# A fitted model's guesses for materials that may not exist (not simulated directly)

According to ML-DFT-r2SCAN, HfY<sub>2</sub>CaP<sub>4</sub> in #10 has an imaginary part of the interband dielectric function at 1.25 eV of 13.
At the ML-DFT-r2SCAN level, MgTi2Al5Zn2Ni9 in Pm shows an imaginary part of the interband dielectric function at 1.25 eV of 20.
According to ML-DFT-r2SCAN, Ag9Pt2As in P4/mmm has an imaginary part of the interband dielectric function at 1.25 eV of 26.
At the ML-DFT-r2SCAN level, RuFe<sub>4</sub>Cr in #127 shows an imaginary part of the interband dielectric function at 1.25 eV of 40.
At the ML-DFT-r2SCAN level, Pd<sub>2</sub>Co<sub>3</sub>Mn<sub>2</sub>Ti in #2 shows an imaginary part of the interband dielectric function at 1.25 eV of 34.
According to ML-DFT-r2SCAN, Sn<sub>2</sub>MoHf<sub>6</sub> in #189 has an imaginary part of the interband dielectric function at 1.25 eV of 30.
According to ML-DFT-r2SCAN, Ir<sub>12</sub>Ru<sub>3</sub>Cr in #123 has an imaginary part of the interband dielectric function at 1.25 eV of 46.
At the ML-r²SCAN+rVV10 level, Bi<sub>4</sub>Pt<sub>2</sub>Ca in #136 shows an imaginary part of the interband dielectric function at 1.25 eV of 34.
At the ML-DFT-r2SCAN level, Au<sub>6</sub>In<sub>3</sub>LaCa<sub>8</sub> in #71 shows an imaginary part of the interband dielectric function at 1.25 eV of 25.
According to ML-DFT-r2SCAN, Hf<sub>3</sub>Rh<sub>9</sub>Y<sub>3</sub>Ge<sub>2</sub> in #189 has an imaginary part of the interband dielectric function at 1.25 eV of 30.
According to ML-r²SCAN+rVV10, W<sub>8</sub>Mn<sub>4</sub>Zr<sub>3</sub>La<sub>6</sub>Ca<sub>3</sub> in #11 has an imaginary part of the interband dielectric function at 1.25 eV of 31.
At the ML-DFT-r2SCAN level, YCo10Al2 in C222 shows an imaginary part of the interband dielectric function at 1.25 eV of 37.